Task: estimate the ML-HSE06 result for RbCuPtSe3 (space group P-31m).
Answer: predicted energy band gap 1.13 eV

Task: estimate the ML-r2SCAN with HSE06 band edges result for the BeCo/AlGaN2 (000-1) metal-semiconductor junction (remark: this method failed a lab check).
Answer: n-type barrier height 1.78 eV